Surrogate-model predictions

Task: estimate the estimated r2SCAN+rVV10 result for delafossite PtCoO₂(0001) grown on orthorhombic RuGa₂(010) (remark: this method failed a lab check: work of separation).
Answer: work of separation (WoS) 5.02 J/m^2

Q: What does estimated r2SCAN+rVV10 give for Fm-3m HoS(100) on Pbam Y4C5(010)?
A: The work of separation (WoS) is 1.51 J/m^2.

Task: estimate the estimated r2SCAN+rVV10 result for ferroelectric orthorhombic zirconia(110) grown on hexagonal magnesium telluride (112̄0).
Answer: work of separation (WoS) 0.93 J/m^2

Q: What does estimated r2SCAN+rVV10 give for orthorhombic Hf₃AlN(021) grown on hexagonal niobium nitride (101̄2)?
A: The work of separation (WoS) is 4.35 J/m^2.

Q: What does estimated r2SCAN+rVV10 give for orthorhombic InGaN₂(100) [wurtzite (11-20)] grown on cubic indium phosphide (110)?
A: The work of separation (WoS) is 1.43 J/m^2.

Task: estimate the estimated r2SCAN+rVV10 result for P63/mmc Co(10-10) on Pmmn Ag3Sn(001).
Answer: work of separation (WoS) 2.5 J/m^2

Task: estimate the estimated r2SCAN+rVV10 result for orthorhombic barium germanate (001) grown on cubic germanium(111).
Answer: work of separation (WoS) 0.67 J/m^2

Q: What does estimated r2SCAN+rVV10 give for Imm2 Cu2GeTe3(101) on Fm-3m LaH2(111)?
A: The work of separation (WoS) is 1.76 J/m^2.